Crystal	Space group	Case	Theory	Remark	Result
YGa₃O₆	Pbca	at 300 K	ML-r2SCAN+U	-	isotope-pure lattice thermal conductivity (LTC) 3 W/(m K)
S-doped Rh at 550 K	-	-	ML-DFT-r2SCAN	-	segregation free energy at grain boundaries (ΔF_seg) -1.6 eV
calcium scandate (CaSc₂O₄)	Cmcm	Gd_Ca defect	ML-DFT-HSE06	further charges may be stable; 4f levels left out	charge-state transition level (+/0) referenced to the VBM 4.5 eV
Im-3m Li(110) on P63/mmc Ti3SiC2(0001)	-	-	ML-r2SCAN+rVV10	this method failed a lab check	work of separation per unit area 2.3 J m⁻²
BiSbSeS₂	P3̄	-	ML-DFT-HSE06	-	estimated electronic band gap 1.3 eV
ZnS₁₋ₓTeₓ (x = 0.75)/In₀.₄₃₇₅Al₀.₅₆₂₅As₀.₅₆₂₅Sb₀.₄₃₇₅ interface, strained to Ge (110)	-	-	ML-HSE06+SOC	this method failed a lab check	VBO (ZnS₀.₂₅Te₀.₇₅ relative to In₀.₄₃₇₅Al₀.₅₆₂₅As₀.₅₆₂₅Sb₀.₄₃₇₅) -0.5 eV
Dy2O3	Ia-3	Zr on Dy's site	ML-r2SCAN with HSE06 band edges	further charges may be stable; 4f levels left out	charge-state transition level (0/−) referenced to the VBM 5.2 eV
Ba₂ZnSO₆	Fm3̄m	(111) face	ML-r2SCAN+rVV10	-	ionization energy 4.3 eV
RaNpO₃	Pm3̄m	-	ML-r2SCAN+U	-	formation energy from the elements -3.4 eV/atom
CuPa4O9	P2/c	(010) surface, from the bulk band edges	ML-DFT-HSE06	-	ionization energy 3.8 eV
Ge₇Te₇Se₈₆ glass (at.%)	-	-	ML-r2SCAN with HSE06's shift	a learned potential made the glass; this method failed a lab check	estimated Tauc gap 1.4 eV
K₆Si₂O₇	P2₁/c	N_O defect	ML-DD-RSH-CAM	further charges may be stable	charge-state transition level (+/0) referenced to the VBM 2.4 eV
CsRb₅BaSi₈O₂₀	Pm	-	ML-DFT-r2SCAN	-	Tr(κL)/3 of the isotopically pure material at 300 K (BTE, r2SCAN functional) 0.7 W/(m K)
Sr3Mg2Cu2As4	P-3m1	V on Mg's site	ML-DFT-HSE06	further charges may be stable	charge-state transition level (0/−) referenced to the VBM 0.7 eV
Mn₃Sb₂	Pnma	-	ML-DFT-PBEsol	-	bulk resistivity at room temperature 139 uOhm cm
Ag₂Ga₂TeS₃	Ibam	(011) face	ML-DFT-r2SCAN	-	surface energy per unit area 0.3 J m⁻²